Wherever a method is named below, the value is a machine-learned estimate of what it would give, not a calculation or measurement. Some random noise has been added.

For a system consisting of the Cr–Zr complex (Cr_Mg–Zr_i) in B1 magnesium monoxide, the ML-estimated HSE binding energy (positive if they attract) (between neutral defects) is 4.6 eV.
ML-estimated HSE predicts the binding energy (positive if they attract) (between neutral defects) for Sc substituting for Y next to a Zn interstitial in cubic yttrium(III) oxide to be about 1.41 eV.
Estimated dopant segregation energy for substitutional selenium at an interface site in the a-Tm0.7Al0.3O0.91N0.39/SiGe3(001) stack (remark: an idealized interface; a learned potential made the glass) (ML-estimated r²SCAN): -2.79 eV.
Q: What is the ML-estimated r²SCAN separation energy per unit area (after relaxation, impurity kept on the side that minimizes the energy) for Pd2Si(10-11) covered first with an amount of silicon equivalent to 0.50 ML and then with Mo(110) (remark: not checked against measurements)? A: about 2.32 J/m².
In the ML-estimated HSE description of the N–Ti complex (N_Si–Ti_Si) in diamond cubic Si, the pairing energy for neutral defects (positive = bound) is 2.29 eV.
Checked the ML-estimated r²SCAN interfacial dopant segregation energy for silver at an interstitial site at the boundary between Si(100) and a film of Pt (remark: an idealized interface) and got about -2.5 eV.
Result for tellurium substituting for Si where Eu (bcc) meets Si(100) (remark: an idealized interface), ML-estimated r²SCAN level, interfacial segregation energy: about -5.3 eV.
Going by ML-estimated HSE, the binding energy (drop in energy from two distant neutral defects to one neutral pair) for the first-neighbour pair formed by palladium substituting for Te and the Te monovacancy in monolayer MoTe2 should be 0.41 eV.
Result for Sb on O's site next to interstitial B in monoclinic ZrO2 (P21/c), ML-estimated HSE level, binding energy (positive if they attract) (between neutral defects): 1.0 eV.
When an interface holding oxygen at a dose of 3.7e14 cm^-2 between Ru(0001) and B-terminated VB2(0001) (remark: this method has passed no lab check, and failed one on pairs that react) is treated with ML-estimated r2SCAN+rVV10, the relaxed interfacial work of separation is 2.6 J/m².
If you need the interfacial segregation energy for La on Si(100) with a single aluminum interstitial at the interface (remark: an idealized interface), ML-estimated r²SCAN gives -2.20 eV.
Checked the ML-estimated HSE binding energy (> 0 is attractive) for neutral defects for a pair made of an In atom occupying a Cd lattice site and the F interstitial in CdTe and got 1.97 eV.
If you need the interfacial work of separation for the NiAl(110)/LaScO3(100) boundary decorated with 9.8 atoms/nm² of hydrogen (remark: this method failed a lab check: a work of adhesion's change between two substrates), ML-estimated r2SCAN+rVV10 gives about 1.59 J/m².
The table lists the ML-estimated HSE binding energy of the added interstitial for the tantalum interstitial added to the SnV complex in α-Ge (remark: all defects neutral) as 2.68 eV.
